Machine-learning estimates, not calculations

* monoclinic HfO2 (P21/c), interstitial F next to interstitial Li: ML-DFT-HSE06 (remark: shallow levels aren't counted) ε(0/−2) − E$_{v}$ 5.68 eV